Machine-learning estimates, not calculations

| compound | space group | system | functional | result |
|---|---|---|---|---|
| Si-I | - | extra Fe atom between lattice sites directly beside an interstitial Cu atom | ML-estimated HSE06 | neutral-state association energy 0.42 eV |
| α-Al2O3 | - | substitutional Li on the Al site immediately neighbouring one Se atom in place of a host O atom | ML-predicted HSE06 | complex binding energy, Li_Al(-1) + Se_O(+1) → Li_Al–Se_O(0) 2.81 eV |
| c-In2O3 | - | Ga atom occupying an O site next to substitutional Y on the In sublattice | ML-predicted HSE06 | binding energy (positive if they attract) (Ga_O(+5) + Y_In(0) → Ga_O–Y_In(+5)) 0.22 eV |
| hexagonal La2O3 | P-3m1 | complex of arsenic on the oxygen site and a C_O substitution | ML-predicted HSE06 | binding energy for As_O(+1) + C_O(+4) → As_O–C_O(+5) 2.65 eV |
| monoclinic ZrO2 | - | Cr interstitial beside Ta at a Zr site | estimated HSE06 | binding energy (positive if they attract) (Ta_Zr(+1) + Cr_i(+3) → Ta_Zr–Cr_i(+4)) -0.46 eV |
| ZB GaAs | - | Y occupying one Ga site and one Be atom in place of a host Ga atom side by side | ML-HSE06 | binding energy for Be_Ga(-1) + Y_Ga(0) → Be_Ga–Y_Ga(-1) 0.13 eV |
| zinc-blende ZnSe | - | nearest-neighbour pair of Mo substituting for Zn and substitutional Sn on the Zn site | estimated HSE06 | binding energy (positive if they attract) (Mo_Zn(+1) + Sn_Zn(+2) → Mo_Zn–Sn_Zn(+3)) -0.5 eV |
| low quartz (SiO2) | - | interstitial F and one Li atom in an interstitial position on neighbouring sites | estimated HSE06 | energy gain upon F_i(-1) + Li_i(+1) → F_i–Li_i(0) 1.49 eV |